Surrogate-model predictions

Al(111) [Fm-3m]/AgGaTe2(110) [I-42d] junction; estimated r2SCAN+rVV10 (remark: this method failed a lab check: work of separation); work of separation (WoS): 0.8 J/m²
Ni2Si(100) [Pnma]/BaPd(010) [Cmcm] junction; estimated r2SCAN+rVV10; work of separation (WoS): 1.8 J/m²
P63/mmc ZrNi3(10-10) on Pnma MoGe2(100); estimated r2SCAN+rVV10; work of separation (WoS): 3.7 J/m²
LiPb(01-12) [R-3m]/Mo2N(001) [I4_1/amd] junction; estimated r2SCAN+rVV10; work of separation (WoS): 1.8 J/m²